To the reader: each result here is what a machine-learned model estimates the named functional would give, not a calculation or measurement. Some random noise has been added.

Density functional theory with ML-predicted r2SCAN puts the relaxed adhesion energy (work per area to split the interface, minimized over which surface keeps the impurity) for the Cu(111)/WO3(010) (monoclinic tungsten trioxide structure) interface with B at 2.7 atoms per nm² (remark: not checked against measurements) at about 0.8 J/m².
The short answer is that the ML-predicted r2SCAN+rVV10 film-substrate work of separation (including relaxation, with the impurity remaining on the surface where it is more stable) for Cr(110) on Si2N2O(110) (sinoite structure) with N at an areal density of 13.2 nm^-2 where the two meet (remark: this method failed its lab check) is 1.4 J/m2.
For the Pd(001)/rutile-type SnO2(101) junction incorporating Zr impurities at 7.4e14 cm⁻² (remark: this method failed a lab check: a work of adhesion's change between two substrates), we find the ML-predicted r2SCAN+rVV10 film-substrate work of separation (including relaxation, with the impurity remaining on the surface where it is more stable) to be 4.0 J/m².
Applied to the Mg(0001)/V-ended A15-type V3Si(001) stack with P at a dose of 1.1e15 cm^-2 between the layers (remark: not checked against measurements), ML-predicted r2SCAN gives the relaxed adhesion energy (work per area to split the interface, minimized over which surface keeps the impurity) as 1.67 J/m2.
The ML-predicted r2SCAN functional places the relaxed work of adhesion for an interface holding 9.1 O atoms per square nanometre between Au(111) and Sr-ended SrVO3(001) (cubic perovskite structure) (remark: not checked against measurements) at 1.0 J/m².
Result for Tl(0001) bonded to Al-ended AlB2(0001) (aluminium diboride structure) with a sheet density of 2.9e14 C atoms per cm² in between (remark: not checked against measurements), ML-predicted r2SCAN level, relaxed work of separation (cost per unit area of detaching the film, with the impurity on the more favourable face): 0.93 J/m².
The impurity-modified work of separation that ML-predicted r2SCAN assigns to the CuPd(110)-on-Sr-ended cubic perovskite-type SrVO3(001) interface carrying Cl at 3/4 monolayer coverage (remark: not checked against measurements) is 1.10 J/m2.
